CeLiKBr$_6$ (P-31c), (10-10) facet / ML-r²SCAN+rVV10 / valence band maximum below the vacuum level: 7.13 eV
AgHgMnS3 (Cc), (010) surface / ML-r²SCAN+rVV10 / valence band maximum below the vacuum level: 5.83 eV
Cs$_2$B$_2$S$_7$ (C2/c), (010) facet / ML-r²SCAN+rVV10 / valence band maximum below the vacuum level: 4.73 eV
ZnSr$_3$O$_4$ (R-3c), (11-20) facet / ML-r2SCAN meta-GGA / valence band maximum below the vacuum level: 3.30 eV
Zn$_3$TeO$_6$ (P2$_1$/c), (010) facet / ML-r2SCAN meta-GGA / valence band maximum below the vacuum level: 6.91 eV
SnGa$_4$VSi$_3$O$_{15}$ (P2$_1$/m), (001) facet / ML-r2SCAN meta-GGA / valence band maximum below the vacuum level: 4.63 eV
Al$_2$SmNdO$_6$ (R32), (10-14) facet / ML-r2SCAN meta-GGA (remark: 4f levels left out) / valence band maximum below the vacuum level: 6.63 eV
SiNi$_2$TeWO$_{10}$ (Pmmn), (001) facet / ML-r²SCAN+U / valence band maximum below the vacuum level: 7.85 eV
La6Sb2Se3O18 (C2/m), (001) surface / ML-r2SCAN meta-GGA / valence band maximum below the vacuum level: 5.54 eV
AsGeInO$_5$ (Pbam), (001) facet / ML-r²SCAN+U / valence band maximum below the vacuum level: 6.69 eV
Tm$_2$Zr$_2$B$_2$PdO$_{12}$ (P2$_1$2$_1$2), (111) facet / ML-r2SCAN meta-GGA (remark: 4f levels left out) / valence band maximum below the vacuum level: 6.28 eV
TaLaO$_4$ (P2/c), (010) facet / ML-r2SCAN meta-GGA / valence band maximum below the vacuum level: 7.26 eV